formula & symmetry & case & functional & remark & result \\
\hline
monoclinic Na$_{2}$CdGeO$_{4}$ & Pc, #7 & point defect Gd$_\text{Na}$ & ML-r2SCAN+rVV10 with HSE06 band edges & further charges may be stable; 4f levels left out & transition level above valence band (0/-1) 4.1 eV \\
Pd (111)/single-layer TiS$_{3}$ & - & - & ML-r2SCAN+rVV10 & - & unrelaxed work of separation 1.7 J/m² \\
P63/mmc MoTe2(0001) on P4mm BaTiO3(100) & - & - & ML-r2SCAN+rVV10 with HSE06 band edges & - & valence offset (film less substrate) 1.9 eV \\
amorphous GeSe (atomic ratio Ge:Se = 8:92) & - & - & ML-r2SCAN+D3 & a learned potential made the glass & estimated gap without tail states 1.7 eV \\
triclinic Zn$_{8}$SnSi$_{7}$As$_{4}$P$_{12}$ & P1, #1 & - & ML-hybrid DFT (HSE06) & - & estimated band gap 1.9 eV \\
triclinic Li$_{9}$Nb$_{14}$S$_{28}$ & P$\bar{1}$, #2 & - & ML-DFT (r2SCAN) & - & shear modulus 41 GPa \\
triclinic CuZn$_{3}$InS$_{5}$ & P1, #1 & point defect Li$_\text{Zn}$ & ML-r2SCAN with HSE06 band edges & further charges may be stable & transition level above valence band (0/-1) 0.2 eV \\
CuCl homobilayer & - & - & ML-r2SCAN+rVV10 & this method failed a lab check & work of separation 0.29 J/m² \\
Fm-3m MnO(100) on P42/nmc HfO2(101) & - & - & ML-r2SCAN+rVV10 with HSE06 band edges & - & valence offset (film less substrate) 2.3 eV \\
Rb2MnF5 & P4/mmm & (112) surface & ML-r2SCAN+U & - & ionization energy 5.7 eV \\
rhombohedral Y$_{12}$HoLu$_{3}$Zn$_{3}$Te$_{11}$ & R3m, #160 & - & ML-HSE06 with spin-orbit coupling & 4f levels left out & estimated band gap 0.0 eV \\
Cu (111)/single-layer α-In$_{2}$Se$_{3}$ (tetrahedral In down) & - & - & ML-r2SCAN+rVV10 with HSE06 band edges & this method failed a lab check & electron barrier 0.3 eV \\
monoclinic K$_{2}$CeBiTe$_{4}$ (10$\bar{1}$) surface & P2/m, #10 & - & ML-r2SCAN+rVV10 & - & ionization energy 3.9 eV \\
tetragonal YThCoB$_{3}$C$_{5}$ (001) surface & P4$_{2}$mc, #105 & - & ML-BEEF-vdW, on RPBE's structures & - & adsorption energy of H by BEEF-vdW -0.5 eV \\
F in Al at 550 K & - & - & ML-DFT (r2SCAN) & - & free energy of segregation to grain boundaries -0.8 eV \\
film of HfAl$_{3}$ on ZnO (0001) & - & - & ML-r2SCAN with HSE06 band edges & this method failed a lab check & electron barrier -0.8 eV \\